About these data: all values are estimated by a machine-learned model of the named method and are neither calculated nor measured. Some random noise has been added.

Going by ML-estimated DFT-HSE06, the pair binding energy (isolated defects minus complex) for neutral defects for a complex of a vacant Ti site and Fe at an interstitial site in rutile TiO2 should be 6.73 eV.
As for a N–S defect pair (NO–SO) in beta-gallia (C2/m), the E_bind (neutral defects, positive if bound) with ML-estimated DFT-HSE06 comes out at -0.28 eV.
Based on ML-estimated DFT-HSE06, the pairing energy (energy cost of separating the pair) for neutral defects for carbon-site antimony neighboring interstitial molybdenum (Sb_C–Mo_i) in 3C-SiC (F-43m) is estimated at about 0.5 eV.
If ML-estimated DFT-HSE06 is used for the Ta-B pair (Ta_Si–B_Si) in sinoite (Si2N2O), the resulting binding energy (positive if they attract) (between neutral defects) is 4.9 eV.
The ML-estimated DFT-HSE06 number for the binding energy (neutral defects, energy cost of separating the pair) of a defect pair of an interstitial iron atom and an aluminum vacancy (Fe$_{\mathrm{i}}$–V$_{\mathrm{Al}}$) in aluminum nitride (AlN) is about 9.04 eV.
Going by ML-estimated DFT-HSE06, the binding energy (positive if they attract) (between neutral defects) for an oxygen self-interstitial neighboring substitutional magnesium on the titanium site in anatase TiO2 (I41/amd) should be 0.6 eV.
For interstitial zinc next to interstitial molybdenum in indium monophosphide, we find the ML-estimated DFT-HSE06 association energy (neutral pair from neutral constituents, energy released on pairing) to be 0.75 eV.
With exchange and correlation described by ML-estimated DFT-HSE06, the binding energy (positive if they attract) (between neutral defects) for a vacancy of Zn next to interstitial Ag in InGaZnO4 (P2/m, an ordered alloy) is 5.2 eV.
The ML-estimated DFT-HSE06 result for the binding energy (positive if they attract) (between neutral defects) of Li on Zn's site next to N on Se's site in zinc-blende ZnSe (F-43m) is about 0.3 eV.
We consider the complex formed by La replacing Ga and O in an interstitial position (La<sub>Ga</sub>–O<sub>i</sub>) in zinc-blende GaSb (#216), for which the ML-estimated DFT-HSE06 pair binding energy for neutral pair from neutral constituents (energy released on pairing) is 1.85 eV.
ML-estimated DFT-HSE06 binding energy E$_{b}$ for neutral defects (isolated defects minus complex) for the Be–vacancy complex (Be$_{\mathrm{Si}}$–V$_{\mathrm{Si}}$) in alpha-quartz SiO$_{2}$ (P3$_{2}$21): 2.8 eV.
The table lists the ML-estimated DFT-HSE06 binding energy of the complex for neutral pair from neutral constituents (positive if bound) for the chlorine interstitial next to a vacant zinc site in cubic zinc sulfide as about 3.75 eV.
According to ML-estimated DFT-HSE06, the association energy (neutral defects, positive = bound) for the Na_i-W_i complex in HfZrO4 (hafnium zirconate) (#7, ordered alloy phase) equals 0.89 eV.
In this work, the pair binding energy (positive means attraction) for neutral defects for the Te(As)-Ti(i) associate in cubic boron arsenide at the ML-estimated DFT-HSE06 level is 0.2 eV.
If you need the association energy for neutral pair from neutral constituents (energy released on pairing) for As on O's site next to interstitial B in rutile GeO2 (P42/mnm), ML-estimated DFT-HSE06 gives 1.8 eV.
For the complex binding energy (energy cost of separating the pair) for neutral defects of Au on Be's site next to Hf on Be's site in wurtzite BeO (P63mc), ML-estimated DFT-HSE06 yields about 6.9 eV.
ML-estimated DFT-HSE06 | F on P's site next to interstitial Pd in zinc-blende GaP (F-43m) | complex binding energy (neutral defects, positive means attraction) | 1.7 eV
Here the E<sub>bind</sub> (neutral pair from neutral constituents, isolated defects minus complex) for the Mn-Zn pair (Mn<sub>In</sub>–Zn<sub>i</sub>) in ZB InP is given by ML-estimated DFT-HSE06 as 0.9 eV.
